ML-r²SCAN gives Gd2Al2Tl2RuC4O17 in C2/c an electron band mass of 9.9 m0.

ML-r²SCAN predicts that orthorhombic Cs4GaAlSb4 in Pnma has an electron band mass of 1.28 m0.